# Neural-network predictions (not simulated directly)

With ML-r2SCAN, we obtain for SnNi$_2$Sb (Pmmn, orthorhombic) an average linear thermal expansion coefficient at 300 K of 12.8 ×10⁻⁶ K⁻¹.